# Properties predicted by machine learning for materials that may not exist (not first-principles results)

the YxBi1−xScO3 (x = 0.5)/BiAlxSc1−xO3 (x = 0.25) heterojunction grown on PrScO3(001) was studied in an ML model of a dielectric-dependent hybrid with spin–orbit coupling (remark: this method failed a lab check), where its hole barrier from the first layer into the second equals 0.04 eV.

Within an ML model of a dielectric-dependent hybrid with spin–orbit coupling, the β-Al$_{0.5}$Sc$_{0.25}$Lu$_{1.25}$O$_3$–β-Ga$_2$O$_3$ heterointerface (substrate: β-Ga$_2$O$_3$(010)) (remark: this method failed a lab check) is found to have a hole barrier from the first layer into the second of 0.62 eV.

Within an ML model of a dielectric-dependent hybrid with spin–orbit coupling, the Y$_x$Bi$_{1-x}$ScO$_3$ (x = 0.5)–NaSbO$_3$ heterointerface (substrate: BaTiO$_3$(001)) (remark: this method failed a lab check) is found to have a hole barrier from the first layer into the second of 1.48 eV.

the BiGaO$_3$–KTaO$_3$ heterointerface (substrate: GdScO$_3$(001)) was studied in an ML model of a dielectric-dependent hybrid with spin–orbit coupling (remark: this method failed a lab check), where its hole barrier from the first layer into the second equals 0.91 eV.

the K$_x$Na$_{1-x}$TaO$_3$ (x = 0.5)–La$_x$Y$_{1-x}$ScO$_3$ (x = 0.5) heterointerface (substrate: NaNbO$_3$(001)) was studied in an ML model of a dielectric-dependent hybrid with spin–orbit coupling (remark: this method failed a lab check), where its hole barrier from the first layer into the second equals -0.33 eV.

Within an ML model of a dielectric-dependent hybrid with spin–orbit coupling, the BaSnO$_3$–SrZr$_x$Ge$_{1-x}$O$_3$ (x = 0.5) heterointerface (substrate: Sr$_{0.5}$Pb$_{0.5}$SnO$_3$(001)) (remark: this method failed a lab check) is found to have a hole barrier from the first layer into the second of -0.31 eV.

the Ba$_x$Pb$_{1-x}$HfO$_3$ (x = 0.5)–BaZrO$_3$ heterointerface (substrate: Sr$_{0.5}$Pb$_{0.5}$Hf$_{0.75}$Sn$_{0.25}$O$_3$(001)) was studied in an ML model of a dielectric-dependent hybrid with spin–orbit coupling (remark: this method failed a lab check), where its hole barrier from the first layer into the second equals 0.79 eV.

Within an ML model of a dielectric-dependent hybrid with spin–orbit coupling, the β-(Al$_x$Ga$_{1-x}$)$_2$O$_3$ (x = 0.375)–β-(Al$_x$Ga$_{1-x}$)$_2$O$_3$ (x = 0.75) heterointerface (substrate: β-Al$_{0.25}$Ga$_{1.75}$O$_3$(001)) (remark: this method failed a lab check) is found to have a hole barrier from the first layer into the second of 0.23 eV.

Within an ML model of a dielectric-dependent hybrid with spin–orbit coupling, KTaO3/BiAl0.5Ga0.5O3 on AgTaO3(001) (remark: this method failed a lab check) is found to have a hole barrier from the first layer into the second of -0.90 eV.

Within an ML model of a dielectric-dependent hybrid with spin–orbit coupling, the YInO$_3$–SrHf$_x$Sn$_{1-x}$O$_3$ (x = 0.75) heterointerface (substrate: KTaO$_3$(001)) (remark: this method failed a lab check) is found to have a hole barrier from the first layer into the second of 0.77 eV.

Within an ML model of a dielectric-dependent hybrid with spin–orbit coupling, the Sr$_x$Pb$_{1-x}$SnO$_3$ (x = 0.5)–BaTiO$_3$ heterointerface (substrate: BaSnO$_3$(001)) (remark: this method failed a lab check) is found to have a hole barrier from the first layer into the second of 0.04 eV.

the K$_x$Ag$_{1-x}$TaO$_3$ (x = 0.5)–CaHf$_x$Sn$_{1-x}$O$_3$ (x = 0.25) heterointerface (substrate: PbSnO$_3$(001)) was studied in an ML model of a dielectric-dependent hybrid with spin–orbit coupling (remark: this method failed a lab check), where its hole barrier from the first layer into the second equals 0.80 eV.

the β-(Al$_x$Ga$_{1-x}$)$_2$O$_3$ (x = 0.625)–β-(Al$_x$Ga$_{1-x}$)$_2$O$_3$ (x = 0.75) heterointerface (substrate: β-Ga$_2$O$_3$(−201)) was studied in an ML model of a dielectric-dependent hybrid with spin–orbit coupling (remark: this method failed a lab check), where its hole barrier from the first layer into the second equals 0.08 eV.

PbSnO3/KTaO3 on Sr0.5Pb0.5Zr0.25Sn0.75O3(001) was studied in an ML model of a dielectric-dependent hybrid with spin–orbit coupling (remark: this method failed a lab check), where its hole barrier from the first layer into the second equals 0.43 eV.

Within an ML model of a dielectric-dependent hybrid with spin–orbit coupling, the KSbO$_3$–CaSnO$_3$ heterointerface (substrate: LSAT(001)) (remark: this method failed a lab check) is found to have a hole barrier from the first layer into the second of 0.23 eV.

Within an ML model of a dielectric-dependent hybrid with spin–orbit coupling, the β-(Ga$_x$Sc$_{1-x}$)$_2$O$_3$ (x = 0.75)–β-Al$_{0.5}$In$_{0.25}$Ga$_{1.25}$O$_3$ heterointerface (substrate: β-Al$_{0.5}$Ga$_{1.5}$O$_3$(001)) (remark: this method failed a lab check) is found to have a hole barrier from the first layer into the second of -0.09 eV.

Within an ML model of a dielectric-dependent hybrid with spin–orbit coupling, LaAl0.5Sc0.5O3/LaGa0.5Sc0.5O3 on Ba0.5Pb0.5TiO3(001) (remark: this method failed a lab check) is found to have a hole barrier from the first layer into the second of -0.01 eV.

the KTaO$_3$–BaZr$_x$Sn$_{1-x}$O$_3$ (x = 0.5) heterointerface (substrate: Sr$_{0.5}$Pb$_{0.5}$ZrO$_3$(001)) was studied in an ML model of a dielectric-dependent hybrid with spin–orbit coupling (remark: this method failed a lab check), where its hole barrier from the first layer into the second equals 0.50 eV.

Within an ML model of a dielectric-dependent hybrid with spin–orbit coupling, the β-Al$_{0.5}$In$_{0.25}$Ga$_{1.25}$O$_3$–β-(Al$_x$In$_{1-x}$)$_2$O$_3$ (x = 0.75) heterointerface (substrate: β-Al$_{0.75}$Ga$_{1.25}$O$_3$(−201)) (remark: this method failed a lab check) is found to have a hole barrier from the first layer into the second of 0.19 eV.

the β-Al$_{0.5}$In$_{0.25}$Ga$_{1.25}$O$_3$–β-(Al$_x$Ga$_{1-x}$)$_2$O$_3$ (x = 0.375) heterointerface (substrate: β-Al$_{1.25}$In$_{0.25}$Ga$_{0.5}$O$_3$(001)) was studied in an ML model of a dielectric-dependent hybrid with spin–orbit coupling (remark: this method failed a lab check), where its hole barrier from the first layer into the second equals 0.14 eV.

NaNbO3/Sr0.5Ca0.5ZrO3 on CaSnO3(001) was studied in an ML model of a dielectric-dependent hybrid with spin–orbit coupling (remark: this method failed a lab check), where its hole barrier from the first layer into the second equals 0.46 eV.

Within an ML model of a dielectric-dependent hybrid with spin–orbit coupling, the β-AlGaO$_3$–β-Al$_x$In$_{1-x}$GaO$_3$ (x = 0.5) heterointerface (substrate: β-Al$_{0.25}$In$_{0.25}$Ga$_{1.5}$O$_3$(−201)) (remark: this method failed a lab check) is found to have a hole barrier from the first layer into the second of -0.50 eV.

the β-Al$_{1.25}$In$_{0.25}$Ga$_{0.5}$O$_3$–β-AlIn$_x$Ga$_{1-x}$O$_3$ (x = 0.25) heterointerface (substrate: β-Al$_{0.5}$Ga$_{1.5}$O$_3$(010)) was studied in an ML model of a dielectric-dependent hybrid with spin–orbit coupling (remark: this method failed a lab check), where its hole barrier from the first layer into the second equals -0.06 eV.

Within an ML model of a dielectric-dependent hybrid with spin–orbit coupling, the β-(Al$_x$Ga$_{1-x}$)$_2$O$_3$ (x = 0.125)–β-(In$_x$Ga$_{1-x}$)$_2$O$_3$ (x = 0.25) heterointerface (substrate: β-Al$_{1.25}$Ga$_{0.75}$O$_3$(001)) (remark: this method failed a lab check) is found to have a hole barrier from the first layer into the second of -0.22 eV.

the β-Ga$_2$O$_3$–β-(Al$_x$In$_{1-x}$)$_2$O$_3$ (x = 0.75) heterointerface (substrate: β-Al$_{1.25}$Ga$_{0.75}$O$_3$(010)) was studied in an ML model of a dielectric-dependent hybrid with spin–orbit coupling (remark: this method failed a lab check), where its hole barrier from the first layer into the second equals 0.20 eV.

the β-(Al$_x$In$_{1-x}$)$_2$O$_3$ (x = 0.75)–β-Al$_{0.25}$In$_{0.5}$Ga$_{1.25}$O$_3$ heterointerface (substrate: β-In$_{0.5}$Ga$_{1.5}$O$_3$(010)) was studied in an ML model of a dielectric-dependent hybrid with spin–orbit coupling (remark: this method failed a lab check), where its hole barrier from the first layer into the second equals -0.33 eV.

Within an ML model of a dielectric-dependent hybrid with spin–orbit coupling, the SrSnO$_3$–La$_x$Bi$_{1-x}$ScO$_3$ (x = 0.5) heterointerface (substrate: BiGa$_{0.75}$In$_{0.25}$O$_3$(001)) (remark: this method failed a lab check) is found to have a hole barrier from the first layer into the second of -1.64 eV.

the PbTiO$_3$–K$_x$Na$_{1-x}$TaO$_3$ (x = 0.5) heterointerface (substrate: LSAT(001)) was studied in an ML model of a dielectric-dependent hybrid with spin–orbit coupling (remark: this method failed a lab check), where its hole barrier from the first layer into the second equals 1.50 eV.

the La$_{0.5}$Y$_{0.5}$Al$_{0.25}$In$_{0.75}$O$_3$–Ba$_{0.5}$Pb$_{0.5}$Hf$_{0.5}$Ti$_{0.5}$O$_3$ heterointerface (substrate: SrTiO$_3$(001)) was studied in an ML model of a dielectric-dependent hybrid with spin–orbit coupling (remark: this method failed a lab check), where its hole barrier from the first layer into the second equals -0.53 eV.

Within an ML model of a dielectric-dependent hybrid with spin–orbit coupling, the β-Al$_{1.25}$In$_{0.5}$Ga$_{0.25}$O$_3$–β-Al$_{0.75}$In$_{0.5}$Ga$_{0.75}$O$_3$ heterointerface (substrate: β-Al$_{0.25}$In$_{0.5}$Ga$_{1.25}$O$_3$(−201)) (remark: this method failed a lab check) is found to have a hole barrier from the first layer into the second of -0.19 eV.

the NaTa$_x$Nb$_{1-x}$O$_3$ (x = 0.25)–BaZr$_x$Sn$_{1-x}$O$_3$ (x = 0.75) heterointerface (substrate: KTa$_{0.5}$Nb$_{0.5}$O$_3$(001)) was studied in an ML model of a dielectric-dependent hybrid with spin–orbit coupling (remark: this method failed a lab check), where its hole barrier from the first layer into the second equals 0.42 eV.

Within an ML model of a dielectric-dependent hybrid with spin–orbit coupling, the PbHf$_x$Ti$_{1-x}$O$_3$ (x = 0.25)–YAl$_x$Sc$_{1-x}$O$_3$ (x = 0.75) heterointerface (substrate: SrTiO$_3$(001)) (remark: this method failed a lab check) is found to have a hole barrier from the first layer into the second of 1.27 eV.